Neural-network predictions for real and hypothetical materials (not simulated directly):

We ran ML-r2SCAN+rVV10 with HSE06 band edges on the cubic InSb(110)/orthorhombic Ge2ON2(010) heterointerface and found that its ΔEc (film relative to the substrate) is -2.04 eV.
When the orthorhombic Sr2Nb2O7(010)/cubic BaSnO3(100) heterointerface is calculated with ML-r2SCAN+rVV10 with HSE06 band edges, the ΔEc (film relative to the substrate) is 0.63 eV.
When the rhombohedral NaYS2(10-14)/tetragonal MgSiAs2(100) heterointerface is calculated with ML-r2SCAN+rVV10 with HSE06 band edges, the ΔEc (film relative to the substrate) is -0.22 eV.
When the rhombohedral NaInSe2(10-14)/4H SiC(10-10) heterointerface is calculated with ML-r2SCAN+rVV10 with HSE06 band edges, the ΔEc (film relative to the substrate) is -1.60 eV.
When the cubic ZnFe2O4(110)/tetragonal Bi2O2Se(103) heterointerface is calculated with ML-r2SCAN+rVV10 with HSE06 band edges, the ΔEc (film relative to the substrate) is 0.91 eV.
We ran ML-r2SCAN+rVV10 with HSE06 band edges on the monoclinic Mg3P2O8(011)/tetragonal Si3Ge(112) [diamond structure (110)] heterointerface and found that its ΔEc (film relative to the substrate) is 2.14 eV.
When P63/mmc MoSe2(0001) on P42/nmc HfO2(100) is calculated with ML-r2SCAN+rVV10 with HSE06 band edges, the ΔEc (film relative to the substrate) is -3.32 eV.
When the rhombohedral Ga2O3(0001)/cuprite Cu2O(110) heterointerface is calculated with ML-r2SCAN+rVV10 with HSE06 band edges, the ΔEc (film relative to the substrate) is 0.20 eV.
When the cubic CaTe(100)/hexagonal ZnO(10-10) heterointerface is calculated with ML-r2SCAN+rVV10 with HSE06 band edges, the ΔEc (film relative to the substrate) is 1.43 eV.
We ran ML-r2SCAN+rVV10 with HSE06 band edges on the trigonal Ge2As2Te5(0001)/tetragonal Sr4As2O(101) heterointerface and found that its ΔEc (film relative to the substrate) is -1.25 eV.
We ran ML-r2SCAN+rVV10 with HSE06 band edges on R3m GeTe(11-20) on P42/mnm TiO2(100) and found that its ΔEc (film relative to the substrate) is 0.29 eV.
We ran ML-r2SCAN+rVV10 with HSE06 band edges on F-43m ZnS(110) on R-3m NaErS2(10-14) (remark: 4f levels left out) and found that its ΔEc (film relative to the substrate) is 0.43 eV.
We ran ML-r2SCAN+rVV10 with HSE06 band edges on the orthorhombic Na2S5(110)/tetragonal XeIF7(112) heterointerface and found that its ΔEc (film relative to the substrate) is 1.22 eV.
When the monoclinic HfS3(001)/monoclinic Ga2O3(100) heterointerface is calculated with ML-r2SCAN+rVV10 with HSE06 band edges, the ΔEc (film relative to the substrate) is -0.93 eV.
We ran ML-r2SCAN+rVV10 with HSE06 band edges on the cubic BaF2(110)/cubic Ge(111) heterointerface and found that its ΔEc (film relative to the substrate) is 2.69 eV.
We ran ML-r2SCAN+rVV10 with HSE06 band edges on the cubic CuBr(110)/tetragonal AgInS2(110) heterointerface and found that its ΔEc (film relative to the substrate) is 1.17 eV.
When the tetragonal Sr4P2O(101)/orthorhombic Ag2GeS3(010) heterointerface is calculated with ML-r2SCAN+rVV10 with HSE06 band edges, the ΔEc (film relative to the substrate) is 0.95 eV.
We ran ML-r2SCAN+rVV10 with HSE06 band edges on the B1 LiF(100)/tetragonal CuAlS2(101) heterointerface and found that its ΔEc (film relative to the substrate) is 3.77 eV.
When the orthorhombic SnS(100)/SiO2(001) (P4_12_12) heterointerface is calculated with ML-r2SCAN+rVV10 with HSE06 band edges, the ΔEc (film relative to the substrate) is -2.67 eV.
When the rhombohedral ScCl3(0001)/cubic PbSe(100) heterointerface, coincidence cell 4 is calculated with ML-r2SCAN+rVV10 with HSE06 band edges, the ΔEc (film relative to the substrate) is 0.51 eV.
When the cubic CaS(100)/rhombohedral Bi2Se3(0001) heterointerface is calculated with ML-r2SCAN+rVV10 with HSE06 band edges, the ΔEc (film relative to the substrate) is 3.36 eV.
When the monoclinic As2Te3(201)/cubic BaSnO3(110) heterointerface, coincidence cell 4 is calculated with ML-r2SCAN+rVV10 with HSE06 band edges, the ΔEc (film relative to the substrate) is 0.50 eV.
When the rhombohedral MgAl2Se4(0001)/cubic BaSnO3(100) heterointerface is calculated with ML-r2SCAN+rVV10 with HSE06 band edges, the ΔEc (film relative to the substrate) is 0.59 eV.
We ran ML-r2SCAN+rVV10 with HSE06 band edges on Cmcm La3TaO7(110) on P-3m1 Cs2PtC2(10-10) and found that its ΔEc (film relative to the substrate) is 1.09 eV.